Neural-network predictions for known or invented materials (not first-principles results):

ML-r2SCAN with HSE06 band edges predicts that the As_S defect in Al2BiS4 [P4/nnc] (remark: further charges may be stable) has a transition level above valence band (+1/0) of 0.8 eV.
ML-hybrid DFT (HSE06) gives Ce2Rb2S5 [Cmce] a predicted band gap of 1.3 eV.